Surrogate-model predictions for real and hypothetical materials (not simulated directly):

RbCu₃In₆SiTe₁₃ in R3 was studied in an ML model of an optimally tuned hybrid with spin-orbit coupling, where its estimated band gap equals 1.4 eV.